{"compound": "BiTe₃Y", "space_group": "P2₁/m", "method": "ML-r²SCAN+rVV10", "C44 [GPa]": 14.0}
{"compound": "AlSn₄Zn₃", "space_group": "P31m", "method": "ML-r²SCAN", "interband part of Im ε(ω) at a photon energy of 1 eV": 65}
{"compound": "Cs₄H₁₅N₂Na₂S", "space_group": "P1̄", "method": "ML-r²SCAN+rVV10 shifted to the HSE06 gap", "real part of the complex refractive index at 589 nm": 1.67}
{"compound": "BKSe₂", "space_group": "Pna2₁", "method": "ML-r²SCAN", "cell volume per atom [A^3/atom]": 25.4}